{"formula": "SbBiNi2O6", "sg": "Cmc21", "case": "(110) surface", "xc": "ML-r2SCAN meta-GGA", "ionization energy [eV]": 5.54}
{"formula": "orthorhombic SrAu₂GeS₄(100) surface", "sg": "I222", "xc": "ML-r2SCAN+rVV10", "ionization energy [eV]": 5.99}
{"formula": "monoclinic K₃Ti₄TlGa₄Te₁₂(101̄) surface", "sg": "P2₁/c", "xc": "ML-r2SCAN meta-GGA", "ionization energy [eV]": 4.02}
{"formula": "RuPoSe", "sg": "P213", "case": "(100) surface", "xc": "ML-r2SCAN+rVV10", "ionization energy [eV]": 4.80}
{"formula": "tetragonal anhydrous beryllium sulfate (BeSO₄)", "sg": "I4̄", "case": "(100) face", "xc": "ML-r2SCAN meta-GGA", "ionization energy [eV]": 9.21}
{"formula": "K2Rh2NpS6", "sg": "C2/m", "case": "(201) surface", "xc": "ML-r2SCAN+rVV10", "ionization energy [eV]": 4.15}
{"formula": "orthorhombic TlHgZrTaO₆(100) surface", "sg": "Aem2", "xc": "ML-r2SCAN meta-GGA", "ionization energy [eV]": 5.83}
{"formula": "tetragonal calcium thioaluminate (CaAl₂S₄)", "sg": "P4̄2m", "case": "(101) face", "xc": "ML-r2SCAN+rVV10", "ionization energy [eV]": 6.38}